Read every value below as a machine-learned estimate of what the stated method would give, not as a calculation or measurement. Some random noise has been added.

With exchange and correlation described by surrogate DFT-r2SCAN, the interfacial work of separation for Ag(001) deposited over 1/2 ML of oxygen on PtCoO₂(011̄2) (delafossite type) (remark: not checked against measurements) is about 1.1 J/m^2.
Within surrogate DFT-r2SCAN, the interfacial dopant segregation energy for a single vanadium interstitial at the interface between Ti₂Ga₃ and Si(100) (remark: an idealized interface) comes to about -2.10 eV.
We report the surrogate DFT-HSE06 binding energy of the complex (positive if bound) for neutral pair from neutral constituents for an Agᵢ-Ta_Ge pair in zinc-blende SiGe (F4̄3m, #216, alloy with ordered site occupancy) as 0.9 eV.
Surrogate DFT-r2SCAN predicts the work of adhesion (energy per area to part the interface into relaxed surfaces, leaving the impurity where the energy is lower) for the interface between Ta(110) and Sc₂O₃(110) (bixbyite type) containing sulfur at a dose of 7.3e14 cm^-2 (remark: not checked against measurements) to be 0.2 J/m^2.
